Estimated by a model fitted to DFT

When interstitial Cu atoms in charge state 0 in 4H-SiC is calculated with ML-estimated HSE06, the migration barrier is 1.23 eV.
We ran ML-HSE06 on Al on Hf's site next to K on Hf's site in polar orthorhombic HfO2 (remark: shallow levels aren't counted) and found that its thermodynamic -1/-2 level above the valence band is 1.33 eV.